Learned estimates of DFT results:

| formula | symmetry | case | functional | remark | result |
|---|---|---|---|---|---|
| ZnO/AlGaN (Al fraction 0.0625) heterojunction grown on In0.125Ga0.875N(0001) | - | - | ML-HSE06 + spin-orbit coupling | this method failed a lab check | valence band offset of the first layer with respect to the second layer 0.07 eV |
| tetragonal V2Ti2N | P4/mmm | (111) face | ML-r2SCAN | - | vacuum work function 4.39 eV |
| orthorhombic BeSrCaSi3 | Cmme | - | ML-r2SCAN | - | formation energy per atom -0.42 eV atom⁻¹ |
| triclinic Ag3TcSc6Lu2TeO16 | P1 | - | ML-r2SCAN | - | formation energy per atom -2.83 eV atom⁻¹ |
| triclinic W6Bi3Na2KO24 | P-1 | - | ML-PBEsol+U | without LO-TO splitting | highest phonon wavenumber at q = 0 (without LO–TO splitting) 939 cm⁻¹ |
| Zn5Se4S | R3m | Al on Zn's site | ML-r2SCAN with HSE06 band edges | further charges may be stable | (1+/0) charge transition level above the VBM 2.43 eV |
| In0.625Al0.3125Ga0.0625As/GaSb heterojunction grown on InP(001) | - | - | ML-HSE06 + spin-orbit coupling | this method failed a lab check | valence band offset of the first layer with respect to the second layer -0.99 eV |
| Zn2TiO4 | Pnma | - | ML-r2SCAN+U | - | static dielectric constant κ 7.6 |
| triclinic TiMn3NaO8 | P1 | - | ML-r2SCAN+U | - | effective mass (holes) 4.2 m_e |
| tetragonal Co2BaP2 | I4/mmm | Co_i diffusion, path: the easiest | ML-r2SCAN on a learned potential's paths | - | migration energy 1.01 eV |
| triclinic Ga2ZnY2P4Se | P-1 | (01-3) face | ML-r2SCAN | - | E_surf 0.68 J m⁻² |
| amorphous Si52K42Li6 oxide | - | - | ML-r2SCAN+rVV10 | a learned potential made the glass | Young's modulus 36.8 GPa |
| orthorhombic LuCaNaF6 | Imm2 | - | ML-r2SCAN | - | electron effective mass 0.58 m_e |
| monoclinic Ga3In2S11 | C2/c | - | ML-r2SCAN and r2SCAN+rVV10 | - | static dielectric constant κ 10.0 |
| ZrVSi contact on ZnO(000-1) | - | - | ML-r2SCAN with HSE06 band edges | this method failed a lab check | φBn 0.18 eV |
| ZnGeAs2 | I-42d | Ti on As's site, in the growth that favours it most | ML-r2SCAN with HSE06 band edges | further charges may be stable | defect formation energy at mid-gap 2.55 eV |
| triclinic Ga3Al2Mg2Na3S11 | P-1 | Mg_Al + Al_Mg antisite pair, charge: 0 | ML-r2SCAN | - | formation energy of a close antisite pair 0.86 eV |
| trigonal CaLi2Te2 | P-3m1 | - | ML-r2SCAN | - | predicted bandgap 2.69 eV |
| trigonal VScYN3 | P3m1 | - | ML-r2SCAN | - | predicted bandgap 0.00 eV |
| tetragonal Ti2SrRaO6 | P4/mmm | (001) face | ML-r2SCAN | - | ionization potential 4.18 eV |
| cubic InV12Sc3N8 | Fm-3m | - | ML-PBEsol | - | bulk modulus 229 GPa |
| monoclinic ScOF | P21/c | (11-1) face, from the bulk band edges | ML-r2SCAN | - | ionization potential 7.24 eV |
| a-La0.7B0.3O1.5/AlGaAs2 | - | - | ML-r2SCAN with hybrid band edges | a learned potential made the glass; this method failed a lab check | electron barrier height 1.63 eV |
| tetragonal Bi3AlHf2 | P-4m2 | Hf_Al + Al_Hf antisite pair, charge: 0 | ML-r2SCAN | - | formation energy of a close antisite pair 1.47 eV |
| Cs2NaNpCl6 | Fm-3m | - | ML-r2SCAN+U | - | bulk modulus 21.0 GPa |
| orthorhombic NbLiO3 | Ima2 | Li vacancy diffusion, ion charge: 1, path: the easiest | ML-r2SCAN on a learned potential's paths | - | migration energy 1.03 eV |
| rhombohedral Fe4Te3Se3 | R-3m | - | ML-r2SCAN+rVV10 | without LO-TO splitting | highest phonon wavenumber at q = 0 (without LO–TO splitting) 247 cm⁻¹ |
| tetragonal MoNbSeS | P-4m2 | - | ML-HSE06+D3 | - | formation energy per atom -0.77 eV atom⁻¹ |
| cubic Ta3U | Fm-3m | - | ML-r2SCAN+rVV10 | - | bulk modulus 178 GPa |
| β-Al0.5In0.25Ga1.25O3/β-(Al0.25Ga0.75)2O3 heterojunction grown on β-AlIn0.25Ga0.75O3(001) | - | - | an ML model of a dielectric-dependent hybrid + spin-orbit coupling | this method failed a lab check | conduction band offset of the second layer with respect to the first layer 0.21 eV |
| RbRuTeO6 | P312 | La on Ru's site | ML-HSE06 | further charges may be stable | (1+/0) charge transition level above the VBM 0.72 eV |
| non-crystalline Bi25Te19Se56 | - | - | ML-r2SCAN+rVV10 | a learned potential made the glass | formation energy E_f -0.13 eV atom⁻¹ |